## hexagonal NiB (space group P-6m2), B interstitial migration, path: the easiest
ML-r2SCAN on a learned potential's paths results
migration barrier: 0.7 eV

## tetragonal CeThO4 (space group P4/mmm), vacancy-mediated Th self-diffusion, ion charge: 2, path: the easiest
ML-r2SCAN on a learned potential's paths results
migration barrier: 3.0 eV

## cubic Zr2C (space group Fd-3m), vacancy-mediated Zr self-diffusion, path: the easiest
ML-r2SCAN on a learned potential's paths results
migration barrier: 2.6 eV

## triclinic Ba2Ra4SrHg2F18 (space group P-1), vacancy-mediated Hg self-diffusion, ion charge: 2, path: the easiest
ML-r2SCAN on a learned potential's paths results
migration barrier: 1.6 eV

## Ca2ZrO4 (space group Cmce), O migration by the vacancy mechanism, charge: -2, path: the easiest
ML-HSE06 on a learned potential's paths results
migration barrier: 0.7 eV

## CrRuO3 (space group P3212), O migration by the interstitial mechanism, path: the easiest
ML-r2SCAN+U on a learned potential's paths results
migration barrier: 0.9 eV

## orthorhombic La5Zn6 (space group Cmmm), vacancy-mediated Zn self-diffusion, path: the easiest
ML-r2SCAN on a learned potential's paths results
migration barrier: 0.6 eV

## tetragonal K2PtBr4 (space group P4/mmm), vacancy-mediated Br self-diffusion, ion charge: -1, path: the easiest
ML-HSE06 on a learned potential's paths results
migration barrier: 0.5 eV

## orthorhombic LaHf2Sn (space group Cmcm), vacancy-mediated Sn self-diffusion, path: the easiest
ML-r2SCAN on a learned potential's paths results
migration barrier: 2.1 eV

## trigonal Mg8Cd2SeS9 (space group P3m1), vacancy-mediated Se self-diffusion, ion charge: 2, path: the easiest
ML-r2SCAN+rVV10 on a learned potential's paths results
migration barrier: 1.6 eV

## Tl3SbCl6 (space group P21/c), Tl migration by the vacancy mechanism, charge: 1, path: the easiest
ML-r2SCAN+rVV10 on a learned potential's paths results
migration barrier: 0.6 eV

## GeO2 (space group Pbca), O migration by the vacancy mechanism, charge: -2, path: the easiest
ML-r2SCAN on a learned potential's paths results
migration barrier: 1.3 eV